Surrogate-model predictions

GeO2(100) (rutile structure) with a CuPd(110) overlayer by ML-r²SCAN+rVV10 (remark: this method failed a lab check: a work of adhesion's change between two substrates) => interface separation energy 0.8 J/m2
hexagonal Zr(10-10) on top of orthorhombic Y3TaO7(110) by ML-r²SCAN+rVV10 (remark: this method failed a lab check: work of separation) => work of separation per unit area 2.3 J/m2
MoSi-ended Mo3Si(001) (A15 type) with a TiAl(101) overlayer by ML-r²SCAN+rVV10 (remark: this method has passed no lab check, and failed one on pairs that react) => interface separation energy 3.8 J/m2
trigonal Ag2BaS2(10-11) on top of rhombohedral KLuS2(0001) by ML-r²SCAN+rVV10 => work of separation per unit area 0.5 J/m2
L21 Co2FeAl(100) on top of rutile IrO2(110) by ML-r²SCAN+rVV10 => work of separation per unit area 3.5 J/m2
cubic ZrN(100) on top of triclinic HfZrO4(001) [baddeleyite (001)] by ML-r²SCAN+rVV10 (remark: this method failed a lab check: work of separation) => work of separation per unit area 2.1 J/m2
cubic FeCo(110) on top of orthorhombic HfSi(001) by ML-r²SCAN+rVV10 => work of separation per unit area 3.5 J/m2
P-6m2 LiPd(0001) on Fm-3m YH2(111) by ML-r²SCAN+rVV10 => work of separation per unit area 2.5 J/m2
monoclinic ZrTe3(10-1) on top of rock-salt HgPo(110) by ML-r²SCAN+rVV10 => work of separation per unit area 0.7 J/m2
cubic Ti2C(111) on top of orthorhombic CaCl2(010) by ML-r²SCAN+rVV10 (remark: this method failed a lab check: work of separation) => work of separation per unit area 1.3 J/m2
I4/mmm SrGa4(112) on Fm-3m PaAs(100) by ML-r²SCAN+rVV10 => work of separation per unit area 1.3 J/m2
tetragonal RuIn3(101) on top of cubic Lu2Ti2O7(110) by ML-r²SCAN+rVV10 => work of separation per unit area 1.1 J/m2
P6/mmm YCo5(0001) on Fddd TiSi2(001) by ML-r²SCAN+rVV10 => work of separation per unit area 5.2 J/m2
tetragonal Sn(101) on top of tetragonal TiAlN2(001) [rock salt (100)] by ML-r²SCAN+rVV10 => work of separation per unit area 1.4 J/m2
CsCl-type SmRh(110) on top of hexagonal ZnO(10-10) by ML-r²SCAN+rVV10 (remark: this method failed a lab check: work of separation) => work of separation per unit area 2.1 J/m2
P21/m TiS3(001) on P4/nmm TmOI(001) by ML-r²SCAN+rVV10 => work of separation per unit area 0.2 J/m2